Estimated by a model fitted to DFT

{"formula": "NiSi2(111)/AuZn(111)", "xc": "ML-r2SCAN+rVV10", "work of separation [J/m²]": 2.07}
{"formula": "hexagonal Co(0001)/VN(100)", "xc": "ML-r2SCAN+rVV10", "work of separation [J/m²]": 2.88}
{"formula": "Ni3N(0001)/ScGe2(010)", "xc": "ML-r2SCAN+rVV10", "work of separation [J/m²]": 3.75}
{"formula": "La2O2S(0001)/InP(111)A", "xc": "ML-r2SCAN+rVV10", "work of separation [J/m²]": 1.28}
{"formula": "AgMg(110)/SrMoO4(001) (scheelite structure) interface", "xc": "ML-r2SCAN+rVV10", "remark": "this method failed a lab check: a work of adhesion's change between two substrates", "work of separation [J/m²]": 0.69}
{"formula": "YCu5(11-21)/Dy2O2Te(101)", "xc": "ML-r2SCAN+rVV10", "remark": "this method failed a lab check: work of separation", "work of separation [J/m²]": 1.58}
{"formula": "Fm-3m Cu(111) on R-3m CdCl2(0001)", "xc": "ML-r2SCAN+rVV10", "remark": "this method failed a lab check: work of separation", "work of separation [J/m²]": 0.32}
{"formula": "MoP(10-10)/Ta5B6(111)", "xc": "ML-r2SCAN+rVV10", "work of separation [J/m²]": 3.45}
{"formula": "P63/mmc C(0001) on Fm-3m VN(100)", "xc": "ML-r2SCAN+rVV10", "work of separation [J/m²]": 0.43}
{"formula": "P63/mmc Ti2AlN(10-10) on I-42m V3S(110)", "xc": "ML-r2SCAN+rVV10", "work of separation [J/m²]": 1.88}
{"formula": "PtTe2(0001)/Bi(0001)", "xc": "ML-r2SCAN+rVV10", "work of separation [J/m²]": 0.41}
{"formula": "Ni3C(10-14)/TlI(010)", "xc": "ML-r2SCAN+rVV10", "remark": "this method failed a lab check: work of separation", "work of separation [J/m²]": 1.42}
{"formula": "Fm-3m ScSb(100) on Fm-3m KH(100)", "xc": "ML-r2SCAN+rVV10", "remark": "this method failed a lab check: work of separation", "work of separation [J/m²]": 0.52}
{"formula": "NbB2(0001)/Rh2P(111)", "xc": "ML-r2SCAN+rVV10", "work of separation [J/m²]": 4.32}
{"formula": "Fd-3m Lu2Ti2O7(100) on P4/mmm K2PtCl4(001)", "xc": "ML-r2SCAN+rVV10", "work of separation [J/m²]": 0.77}
{"formula": "HfMo2(110)/LaFeO3(100)", "xc": "ML-r2SCAN+rVV10", "remark": "this method failed a lab check: work of separation", "work of separation [J/m²]": 3.01}
{"formula": "NbIr(101)/Li3N(11-20)", "xc": "ML-r2SCAN+rVV10", "remark": "this method failed a lab check: work of separation", "work of separation [J/m²]": 2.69}
{"formula": "In(001)/Na(100)", "xc": "ML-r2SCAN+rVV10", "work of separation [J/m²]": 0.94}
{"formula": "YNi2(100)/TaAs2(20-1)", "xc": "ML-r2SCAN+rVV10", "work of separation [J/m²]": 2.94}
{"formula": "SrMg(100)/hexagonal CdS(10-10)", "xc": "ML-r2SCAN+rVV10", "remark": "this method failed a lab check: work of separation", "work of separation [J/m²]": 1.72}
{"formula": "TiAl(101)/NbTe2(20-1)", "xc": "ML-r2SCAN+rVV10", "work of separation [J/m²]": 1.34}
{"formula": "Fm-3m TiC(100) on Fm-3m Rb2PbCl6(100)", "xc": "ML-r2SCAN+rVV10", "remark": "this method failed a lab check: work of separation", "work of separation [J/m²]": 0.25}
{"formula": "SrSn(010)/CoSi2(110)", "xc": "ML-r2SCAN+rVV10", "work of separation [J/m²]": 1.56}
{"formula": "P42/mnm RuO2(100) on Immm CsS(101)", "xc": "ML-r2SCAN+rVV10", "remark": "this method failed a lab check: work of separation", "work of separation [J/m²]": 0.52}
{"formula": "Mg(10-10)/CsICl2(11-20)", "xc": "ML-r2SCAN+rVV10", "remark": "this method failed a lab check: work of separation", "work of separation [J/m²]": 1.33}
{"formula": "fcc Co(110)/BaCu2Se2(001)", "xc": "ML-r2SCAN+rVV10", "remark": "this method failed a lab check: work of separation", "work of separation [J/m²]": 2.68}
{"formula": "Pt(100)/LaPt2(111)", "xc": "ML-r2SCAN+rVV10", "work of separation [J/m²]": 4.43}
{"formula": "LaMg3(111)/Ir(110)", "xc": "ML-r2SCAN+rVV10", "work of separation [J/m²]": 4.45}
{"formula": "HoTe(100)/ZrB12(100)", "xc": "ML-r2SCAN+rVV10", "work of separation [J/m²]": 1.93}
{"formula": "Er(10-10)/AlB2-type YSi2(10-11)", "xc": "ML-r2SCAN+rVV10", "work of separation [J/m²]": 2.56}
{"formula": "Co2MnSi(110)/orthorhombic BaTiO3(100)", "xc": "ML-r2SCAN+rVV10", "remark": "this method failed a lab check: work of separation", "work of separation [J/m²]": 1.42}
{"formula": "TaNi3(001)/MoC(10-10)", "xc": "ML-r2SCAN+rVV10", "work of separation [J/m²]": 5}